Machine-learning estimates, not calculations

## I-42d CuGaS2(101) covered by Fm-3m VH2(110)
ML-predicted r2SCAN+rVV10 results
remark: this method failed a lab check: work of separation
work of separation (WoS): 1.31 J/m²

## Fm-3m Ni(110) on Pmn21 WTe2(001)
ML-predicted r2SCAN+rVV10 results
work of separation (WoS): 1.71 J/m²

## Fm-3m AgCl(100) covered by Fm-3m K2O(111)
ML-predicted r2SCAN+rVV10 results
work of separation (WoS): 0.42 J/m²

## P-3m1 La2O2S(0001) on P4/nmm BaHI(001)
ML-predicted r2SCAN+rVV10 results
work of separation (WoS): 0.21 J/m²

## I4_1/amd CaCrO4(100) covered by R-3m GeSb2Te4(0001)
ML-predicted r2SCAN+rVV10 results
work of separation (WoS): 0.32 J/m²

## P6_3mc GaN(10-10) covered by Pm-3n Nb3Au(100)
ML-predicted r2SCAN+rVV10 results
remark: this method failed a lab check: work of separation
work of separation (WoS): 3.41 J/m²

## Pbcn Mo2C(010) on I4/mmm MoSi2(110)
ML-predicted r2SCAN+rVV10 results
work of separation (WoS): 4.28 J/m²

## R-3c Fe2O3(0001) covered by Pm-3n V3Ge(111)
ML-predicted r2SCAN+rVV10 results
remark: this method failed a lab check: work of separation
work of separation (WoS): 3.49 J/m²

## Fm-3m PbS(100) covered by P6_3/mmc Al5C3N(0001)
ML-predicted r2SCAN+rVV10 results
work of separation (WoS): 0.67 J/m²

## I4_1/amd LuPO4(100) covered by P6_3/mmc MoSe2(0001)
ML-predicted r2SCAN+rVV10 results
work of separation (WoS): 0.39 J/m²

## P2/c ScNbO4(110) covered by I-42d CuGaS2(103)
ML-predicted r2SCAN+rVV10 results
work of separation (WoS): 0.61 J/m²

## P6/mmm MgB2(0001) on R-3m Tl2O(0001)
ML-predicted r2SCAN+rVV10 results
remark: this method failed a lab check: work of separation
work of separation (WoS): 0.84 J/m²

## R-3m Sb2Te2Se(0001) covered by P-3m1 La2O2S(0001)
ML-predicted r2SCAN+rVV10 results
work of separation (WoS): 0.39 J/m²

## Fm-3m Yb(110) covered by P6/mmm YGa2(0001)
ML-predicted r2SCAN+rVV10 results
work of separation (WoS): 2.07 J/m²

## Pm-3m ThTe(110) covered by P6_3/mmc Os(10-10)
ML-predicted r2SCAN+rVV10 results
work of separation (WoS): 3.43 J/m²